Learned estimates of DFT results for known or invented materials:

ML-r2SCAN+rVV10 with HSE06 band edges gives an Im-3m Mo(110)/P-3m1 MgO2H2(0001) Schottky contact (remark: this method failed a lab check) an E_c − E_F at the interface of 4.3 eV. ML-r2SCAN+rVV10 with HSE06 band edges gives a P-6m2 MoP(0001)/Pm-3m BaZrO3(100) Schottky contact, fit 2 (remark: this method failed a lab check) an E_c − E_F at the interface of 1.1 eV. ML-r2SCAN+rVV10 with HSE06 band edges predicts that a P63/mmc CuS(0001)/Fm-3m Rb2PtCl6(100) Schottky contact (remark: this method failed a lab check) has an E_c − E_F at the interface of 0.5 eV. ML-r2SCAN+rVV10 with HSE06 band edges gives Pm-3m VRh3(110) on P3121 GeO2(10-10) (remark: this method failed a lab check) an E_c − E_F at the interface of 1.4 eV. ML-r2SCAN+rVV10 with HSE06 band edges gives a Cmcm YSi(010)/Fm-3m RaF2(111) Schottky contact (remark: this method failed a lab check) an E_c − E_F at the interface of 1.0 eV. ML-r2SCAN+rVV10 with HSE06 band edges predicts that a Cmc21 MoP2(010)/Fm-3m Rb2TeCl6(111) Schottky contact (remark: this method failed a lab check) has an E_c − E_F at the interface of 1.0 eV. ML-r2SCAN+rVV10 with HSE06 band edges gives a Pm-3m NbO(100)/Fm-3m Ba2MgWO6(110) Schottky contact (remark: this method failed a lab check) an E_c − E_F at the interface of 0.3 eV. ML-r2SCAN+rVV10 with HSE06 band edges predicts that a Fm-3m NiSi2(111)/P63/mmc K3Sb(10-10) Schottky contact, fit 4 (remark: this method failed a lab check) has an E_c − E_F at the interface of 0.3 eV. ML-r2SCAN+rVV10 with HSE06 band edges predicts that Fm-3m Co2FeAl(110) on P21/m V2O5(001) (remark: this method failed a lab check) has an E_c − E_F at the interface of 0.3 eV. ML-r2SCAN+rVV10 with HSE06 band edges predicts that a P63/mmc Hf(10-10)/P41212 SiO2(001) Schottky contact (remark: this method failed a lab check) has an E_c − E_F at the interface of 2.6 eV. ML-r2SCAN+rVV10 with HSE06 band edges predicts that a Fm-3m Au(110)/I4/mmm Sr4As2O(101) Schottky contact, fit 3 (remark: this method failed a lab check) has an E_c − E_F at the interface of 0.9 eV. ML-r2SCAN+rVV10 with HSE06 band edges predicts that a P42/mnm MoO2(101)/F-43m InSb(110) Schottky contact (remark: this method failed a lab check) has an E_c − E_F at the interface of -0.2 eV. ML-r2SCAN+rVV10 with HSE06 band edges gives a Pm-3m LaCd(110)/I23 Bi12GeO20(100) Schottky contact (remark: this method failed a lab check) an E_c − E_F at the interface of 0.4 eV. ML-r2SCAN+rVV10 with HSE06 band edges gives a Pm-3m PrHg(111)/F-43m AlAs(110) Schottky contact (remark: this method failed a lab check; 4f levels left out) an E_c − E_F at the interface of 0.7 eV. ML-r2SCAN+rVV10 with HSE06 band edges predicts that Fm-3m Al(100) on P-3m1 Sm2O2S(0001), fit 2 (remark: this method failed a lab check; 4f levels left out) has an E_c − E_F at the interface of 0.8 eV. ML-r2SCAN+rVV10 with HSE06 band edges gives Pm-3m TaIr3(100) on P-43m Cu3NbS4(110) (remark: this method failed a lab check) an E_c − E_F at the interface of 1.0 eV.